Estimates from a network trained on simulations for possibly hypothetical materials

InAs/InAs0.1875P0.5Sb0.3125 on CdS0.5625Se0.4375(001) | ML-HSE06 with spin–orbit coupling (remark: this method failed a lab check) | electron barrier from the first layer into the second 0.34 eV
tetragonal AlSF (P42/mmc) | ML-r²SCAN | static dielectric constant 10.3
GaAl2P3 (Cc), Ti on Al's site | ML-DD-RSH-CAM (remark: further charges may be stable) | transition level above valence band (+1/0) 0.84 eV
orthorhombic LiHf2N3 (lithium hafnium nitride) (Cmcm), Li interstitial migration, ion charge: 3, path: the easiest | ML-HSE06 on a learned potential's paths | migration barrier 0.83 eV
tetragonal SrLa3In3GeIr (I4/mmm), neutral vacant Ge site, Ge-rich | ML-r²SCAN | formation energy 2.14 eV
orthorhombic GaNbO4 (gallium niobium oxide) (Fdd2) | ML-HSE | electronic permittivity 4.19
monolayer ZrS3 on Rh(100) | ML-r2SCAN+rVV10 | unrelaxed work of separation 3.62 J/m²
amorphous Si70B24Al6 oxide | ML-r2SCAN+rVV10 (remark: a learned potential made the glass) | density 2.13 g/cm³
rhombohedral indium monoselenide (0001)/cubic cobalt disilicide (110) | ML-r2SCAN+rVV10 (remark: this method failed a lab check) | work of separation 0.46 J/m²
a-Se0.85S0.15 | ML-r2SCAN with HSE06's shift (remark: a learned potential made the glass; this method failed a lab check) | predicted Tauc gap 1.54 eV
amorphous Se89Sr11 oxynitride with 39% N | ML-r2SCAN+rVV10 (remark: a learned potential made the glass) | Young's modulus 34.7 GPa
zirconium nitride chloride monolayer/cobalt disilicide (111) interface | ML-r2SCAN+rVV10 with HSE06 band edges (remark: this method failed a lab check) | electron barrier 0.43 eV